Estimates for ideal, clean interfaces

| compound | theory | remark | work of separation [J/m²] |
|---|---|---|---|
| Cmcm Nb2B3(010) on P42/mnm RuO2(100) | surrogate r2SCAN+rVV10 | - | 4.72 |
| PdSi(111) (MnP type)/Al(001) interface | surrogate r2SCAN+rVV10 | this method has passed no lab check, and failed one on pairs that react | 2.37 |
| Ge(110) (Fd3̄m)/BiO₂(111) (C2/c) interface | surrogate r2SCAN+rVV10 | - | 2.78 |
| Zr(0001) on ZrO2(110) (polar orthorhombic hafnia structure) | surrogate r2SCAN+rVV10 | this method failed a lab check: a work of adhesion's change between two substrates | 2.47 |
| Ca₄Bi₂O(001) (I4/mmm)/CaZn₂P₂(0001) (P3̄m1) interface | surrogate r2SCAN+rVV10 | - | 0.8 |
| Al(111) (Fm3̄m)/ZnGa₂O₄(111) (Fd3̄m) interface | surrogate r2SCAN+rVV10 | this method failed a lab check: work of separation | 2.69 |
| CoSn₂(110) (I4/mcm)/ZrB₂(101̄1) (P6/mmm) interface | surrogate r2SCAN+rVV10 | - | 2.23 |
| Cmcm TiSi2(010) on Fm-3m Cu(111) | surrogate r2SCAN+rVV10 | - | 3.19 |
| Pm-3m FeRh(110) on P63mc CdS(10-10) | surrogate r2SCAN+rVV10 | this method failed a lab check: work of separation | 1.39 |
| VC(110) (rock salt type)/Pb(001) interface | surrogate r2SCAN+rVV10 | this method has passed no lab check, and failed one on pairs that react | 1.74 |
| P63/mmc Hf(10-11) on Fm-3m HgF2(100) | surrogate r2SCAN+rVV10 | this method failed a lab check: work of separation | 5.77 |
| Bi₄Si₃O₁₂(100) (I4̄3d)/LiCl(100) (Fm3̄m) interface | surrogate r2SCAN+rVV10 | - | 0.55 |
| Fm-3m Rh(111) on Fm-3m PbF2(111) | surrogate r2SCAN+rVV10 | this method failed a lab check: work of separation | 0.82 |
| NbN(101̄2) (P6̄m2)/ZrGe(110) (Pnma) interface | surrogate r2SCAN+rVV10 | - | 2.72 |
| P6/mmm FeSn(0001) on P42/mnm MgF2(100) | surrogate r2SCAN+rVV10 | this method failed a lab check: work of separation | 0.36 |
| NbB(111) (Cmcm)/Ag₃Sn(001) (Pmmn) interface | surrogate r2SCAN+rVV10 | - | 2.46 |
| P4/mbm Hf3Si2(100) on Pbca ZnAs(001) | surrogate r2SCAN+rVV10 | this method failed a lab check: work of separation | 2.5 |
| Pm-3m TiIr3(100) on I-42d CuAlS2(110) | surrogate r2SCAN+rVV10 | this method failed a lab check: work of separation | 2.33 |
| Nb₂C(0001) (anti-CdI2 type)/AgMg(110) interface | surrogate r2SCAN+rVV10 | this method has passed no lab check, and failed one on pairs that react | 3.21 |
| Ag(111) (Fm3̄m)/Cu₆Sn₅(100) (C2/c) interface | surrogate r2SCAN+rVV10 | - | 1.75 |
| TiW(110) (Fd3̄m) [bcc (110)]/Cu₂S(100) (P4₃2₁2) interface | surrogate r2SCAN+rVV10 | this method failed a lab check: work of separation | 2.6 |
| MoP(101̄1) (P6̄m2)/CdS(110) (F4̄3m) interface | surrogate r2SCAN+rVV10 | this method failed a lab check: work of separation | 1.7 |
| Bi₄Se₃(0001) (R3̄m)/KF(100) (Fm3̄m) interface | surrogate r2SCAN+rVV10 | this method failed a lab check: work of separation | 0.2 |
| Ta₅Si₃(110) (I4/mcm)/SrTl(111) (Pm3̄m) interface | surrogate r2SCAN+rVV10 | - | 2.25 |
| Li₃As(101̄0) (P6₃/mmc)/SnS(100) (Pnma) interface | surrogate r2SCAN+rVV10 | - | 0.47 |
| AlSb(100) (F4̄3m)/MgSe(100) (Fm3̄m) interface | surrogate r2SCAN+rVV10 | - | 0.48 |
| SrHg(100) (Pm3̄m)/NdPt₂(111) (Fd3̄m) interface | surrogate r2SCAN+rVV10 | - | 2.25 |
| MgSc₂S₄(110) (Fd3̄m)/GaO₂H(100) (Pnma) interface | surrogate r2SCAN+rVV10 | - | 0.69 |
| V(110) (Im3̄m)/NbSe₃(101̄) (P2₁/m) interface | surrogate r2SCAN+rVV10 | - | 2.42 |
| Mg(0001) on KTaO3(110) (cubic perovskite structure) | surrogate r2SCAN+rVV10 | this method failed a lab check: a work of adhesion's change between two substrates | 0.96 |
| Ba₂CaWO₆(001) (I4/m)/OsP₂(101) (Pnnm) interface | surrogate r2SCAN+rVV10 | - | 1.55 |
| Fd-3m MgSc2S4(110) on Cc Cu2GeSe3(010) | surrogate r2SCAN+rVV10 | - | 0.74 |